Surrogate-model predictions

[ML-r²SCAN+rVV10] P63/mmc Re(0001) on I-42d CuInSe2(110) (remark: this method failed a lab check: work of separation): work of separation = 2.04 J/m²
[ML-r²SCAN+rVV10] hexagonal GaS(0001) on top of monoclinic TiS3(10-1): work of separation = 0.29 J/m²
[ML-r²SCAN+rVV10] Pnma TiB(101) on P6/mmm TiB2(0001): work of separation = 6.58 J/m²
[ML-r²SCAN+rVV10] C2/m Pt3Si(110) on R-3m RbTbSe2(10-14) (remark: this method failed a lab check: work of separation): work of separation = 1.07 J/m²
[ML-r²SCAN+rVV10] R-3m B13C2(01-12) on I-42d MgGeP2(100) (remark: this method failed a lab check: work of separation): work of separation = 2.51 J/m²
[ML-r²SCAN+rVV10] Fm-3m ThGe(100) on P-31m CdAs2O6(10-10) (remark: this method failed a lab check: work of separation): work of separation = 3.54 J/m²
[ML-r²SCAN+rVV10] hexagonal Pt2Si3(0001) on top of monoclinic HfSe3(10-1) (remark: this method failed a lab check: work of separation): work of separation = 1.35 J/m²
[ML-r²SCAN+rVV10] Cmcm SrSn(111) on Fm-3m LaSb(100): work of separation = 0.84 J/m²